Estimated by a model fitted to DFT

TmAu (110) on hexagonal GaN (11-20) by ML-predicted r2SCAN+rVV10 (remark: this method failed a lab check: work of separation) → work of separation W_sep 2.15 J/m2
Ta4AlC3 (0001) on BaCO3 (100) by ML-predicted r2SCAN+rVV10 (remark: this method failed a lab check: work of separation) → work of separation W_sep 1.24 J/m2
Bi4Se3 (0001) on Ti2O (01-11) by ML-predicted r2SCAN+rVV10 → work of separation W_sep 2 J/m2
TbZn (110) on Y5Si3 (10-10) by ML-predicted r2SCAN+rVV10 → work of separation W_sep 2.35 J/m2